Estimates, from a fitted model

Table. ML-estimated E_g [electron volts].
LiScTe1.96S0.04 is 1.12
Mo3B10O24 is 4.05
CuInS0.25Se1.75 is 0.99
Hf0.75Zr0.25O2 is 5.29
Sr3Nb2NiO9 is 3.27
GdTmS3 is 2.20
GeSe0.11S0.89 is 1.54
AlN0.1P0.9 is 2.11
InSb0.85P0.15 is 0.20
Ni0.4Ag0.1AlCu0.45Se2 is 1.59
MgSiSb2 is 1.36
Cs0.01Rb0.99Cl is 8.38
AlP0.8As0.2 is 2.25
KRbVAgS4 is 1.80
Cd0.97Y0.03O is 2.66
Ni0.94Fe0.06S2 is 0.53